- amorphous La56Si28Al16 oxide: ML-r2SCAN (remark: a learned potential made the glass) DC dielectric constant 16.4
- amorphous Ba79Te21 oxide: ML-r2SCAN (remark: a learned potential made the glass) DC dielectric constant 15.6
- amorphous Sr oxynitride with 55% N: ML-r2SCAN (remark: a learned potential made the glass) DC dielectric constant 15.9
- glassy Se-S-Ge (27 at.% S and 14 at.% Ge, balance Se): ML-r2SCAN (remark: a learned potential made the glass) DC dielectric constant 6.72